Surrogate-model predictions

compound, space group, case, functional, result
zincblende ZnS, -, fluorine-iron pair (F_{i}–Fe_{i}), surrogate HSE06, binding energy E_b for (F_{i}–Fe_{i})⁺ from F_{i}⁻ + Fe_{i}²⁺ (> 0 is attractive) 1.3 eV
2H-WS2, -, phosphorus-silicon pair (PW–SiW), ML-HSE06, binding energy E_b for (P_{W}–Si_{W})⁻ from P_{W}⁻ + Si_{W}⁰ (> 0 is attractive) 0.21 eV
anatase TiO2, I41/amd, Cu on Ti's site next to Sc on Ti's site, estimated HSE06, binding energy E_b for (Cu_{Ti}–Sc_{Ti})⁴⁻ from Cu_{Ti}³⁻ + Sc_{Ti}⁻ (> 0 is attractive) -0.24 eV
cubic GaP, -, lithium-zinc pair (LiGa–ZnGa), ML-predicted HSE06, binding energy E_b for (Li_{Ga}–Zn_{Ga})⁰ from Li_{Ga}⁰ + Zn_{Ga}⁻ + h⁺ (> 0 is attractive) 0.36 eV
diamond cubic Si, "Fd-3m, No. 227", gold-nitrogen pair (Au_{Si}–N_{i}), ML-estimated HSE06, binding energy E_b for neutral defects (> 0 is attractive) 1.46 eV
2H-WSe2, -, magnesium-scandium pair (MgW–ScW), surrogate HSE06, binding energy E_b for Fermi energy at the valence band edge (> 0 is attractive) 1.29 eV
wurtzite GaN, "P6_3mc, No. 186", vacancy-carbon pair (V_{N}–C_{i}), ML-estimated HSE06, binding energy E_b for neutral defects (> 0 is attractive) 2.8 eV
hexagonal La2O3, -, sodium-strontium pair (NaLa–SrLa), estimated HSE06, binding energy E_b for neutral defects (> 0 is attractive) -0.1 eV